Compound  Space group  Theory  Permittivity at 633 nm (ε1)
LaTi4N4  I4/m, tetragonal  ML-r²SCAN  -5.5
CaNi5Ga3  Cmcm, orthorhombic  ML-r²SCAN  -8.6
Mn34V4Ru27Rh  Cm  ML-r²SCAN  3.9
Mg2Nb7V3B2MoW6  I4mm  ML-r²SCAN  -0.3